Within ML-r²SCAN+rVV10 with HSE06 band edges, the BaWO4 (001) (scheelite type)/Mo (110) interface is found to have an E_c − E_F at the interface of 1.66 eV. Within ML-r²SCAN+rVV10 with HSE06 band edges, the LiTaO3 (10−10) (lithium niobate type)/Ag (111) interface is found to have an E_c − E_F at the interface of 1.52 eV. the SiC (10−10) (4H structure)/Ni (111) interface was studied in ML-r²SCAN+rVV10 with HSE06 band edges, where its E_c − E_F at the interface equals 1.76 eV. the MgF2 (101) (rutile type)/Sr (111) interface was studied in ML-r²SCAN+rVV10 with HSE06 band edges, where its E_c − E_F at the interface equals 1.52 eV. the ZrO2-terminated BaZrO3 (001) (cubic perovskite type)/Na (110) interface was studied in ML-r²SCAN+rVV10 with HSE06 band edges, where its E_c − E_F at the interface equals 0.13 eV. the CaO (001) (rock salt type)/Ga (010) interface was studied in ML-r²SCAN+rVV10 with HSE06 band edges, where its E_c − E_F at the interface equals 2.86 eV. the LaGaO3 (120) (orthorhombic perovskite type)/Cu (111) interface was studied in ML-r²SCAN+rVV10 with HSE06 band edges, where its E_c − E_F at the interface equals 2.44 eV. the MgCO3 (10−14) (calcite type)/CoAl (110) interface was studied in ML-r²SCAN+rVV10 with HSE06 band edges, where its E_c − E_F at the interface equals 2.74 eV. the TeO2 (100) (paratellurite type)/W (110) interface was studied in ML-r²SCAN+rVV10 with HSE06 band edges, where its E_c − E_F at the interface equals 2.03 eV. the Ta2O5 (110) (B-type pentoxide type)/Co (0001) interface was studied in ML-r²SCAN+rVV10 with HSE06 band edges, where its E_c − E_F at the interface equals 1.75 eV. Within ML-r²SCAN+rVV10 with HSE06 band edges, NiAl(110) on Bi2O3(−101) (bismite structure) is found to have an E_c − E_F at the interface of 1.29 eV. Within ML-r²SCAN+rVV10 with HSE06 band edges, the Sr-terminated SrZrO3 (101) (orthorhombic perovskite type)/RuAl (110) interface is found to have an E_c − E_F at the interface of 1.75 eV. Within ML-r²SCAN+rVV10 with HSE06 band edges, the LiF (110) (rock salt type)/Sn (100) interface is found to have an E_c − E_F at the interface of 6.11 eV. the CdF2 (110) (fluorite type)/Cr (110) interface was studied in ML-r²SCAN+rVV10 with HSE06 band edges, where its E_c − E_F at the interface equals -0.06 eV. the LiCl (001) (rock salt type)/NiAl (110) interface was studied in ML-r²SCAN+rVV10 with HSE06 band edges, where its E_c − E_F at the interface equals 4.51 eV. Cd(0001) on LaAlO3(10−14) (rhombohedral perovskite structure) was studied in ML-r²SCAN+rVV10 with HSE06 band edges, where its E_c − E_F at the interface equals 1.25 eV. the KCl (110) (rock salt type)/Ir (111) interface was studied in ML-r²SCAN+rVV10 with HSE06 band edges, where its E_c − E_F at the interface equals 3.27 eV. the Zr-terminated CaZrO3 (010) (orthorhombic perovskite type)/CuPd (110) interface was studied in ML-r²SCAN+rVV10 with HSE06 band edges, where its E_c − E_F at the interface equals 2.66 eV. the SrHfO3 (001) (orthorhombic perovskite type)/Cr (110) interface was studied in ML-r²SCAN+rVV10 with HSE06 band edges, where its E_c − E_F at the interface equals 1.26 eV. Within ML-r²SCAN+rVV10 with HSE06 band edges, the Ca-terminated CaTiO3 (010) (orthorhombic perovskite type)/Ga (010) interface is found to have an E_c − E_F at the interface of 0.67 eV. Within ML-r²SCAN+rVV10 with HSE06 band edges, the CaO (001) (rock salt type)/Zr (0001) interface is found to have an E_c − E_F at the interface of 1.22 eV. the Sr-terminated SrZrO3 (101) (orthorhombic perovskite type)/Zn (0001) interface was studied in ML-r²SCAN+rVV10 with HSE06 band edges, where its E_c − E_F at the interface equals 1.76 eV. Within ML-r²SCAN+rVV10 with HSE06 band edges, the GeO2 (0001) (quartz structure)/Au (001) interface is found to have an E_c − E_F at the interface of 0.61 eV. Within ML-r²SCAN+rVV10 with HSE06 band edges, the ZrO2 (100) (polar orthorhombic hafnia structure)/Mo (110) interface is found to have an E_c − E_F at the interface of 1.37 eV.